Rough figures, taken from calculations and perturbed at random.

Here the upper limit of the migration energy for three-dimensional diffusion for interstitial iron diffusion in θ-Al2O3 (q=+3, unpaired electrons: 5) is given by approximate DFT (r2SCAN) as about 1.47 eV.
The upper limit of the migration energy for three-dimensional diffusion for interstitial aluminum diffusion in wurtzite ZnO (q=+3) (remark: In r2SCAN a form with the displaced host atom further from the guest, or the host further rearranged, lies up to 0.3 eV below the lowest compact form), according to approximate DFT (r2SCAN), is 1.75 eV.
For the upper limit of the migration energy for three-dimensional diffusion of Na migration by the interstitial mechanism in TiO2 (P42/mnm, rutile, charge +1), approximate DFT (r2SCAN) yields about 0.84 eV.
Density functional theory with approximate DFT (r2SCAN) puts the two-dimensional migration barrier ΔE_m in the (0 0 1) plane (upper limit) for interstitial manganese diffusion in ordered crystalline InGaZnO4 (q=+3, unpaired electrons: 4) (remark: In r2SCAN a form with the displaced host atom further from the guest, or the host further rearranged, lies up to 0.1 eV below the lowest compact form) at 1.41 eV.
